Machine-learning estimates, not calculations

ML-predicted HSE06 hybrid DFT run on 3C-SiC, nitrogen–iron defect pair (N_{C}–Feᵢ) finished: binding energy (positive if they attract) (Fermi level at mid-gap) = -0.47 eV
ML-estimated HSE06 hybrid DFT run on monoclinic HfO₂ in P2₁/c, niobium–tantalum defect pair (NbHf–TaHf) finished: binding energy (positive if they attract) (Nb_Hf(-1) + Ta_Hf(-1) → Nb_Hf–Ta_Hf(-2)) = -0.07 eV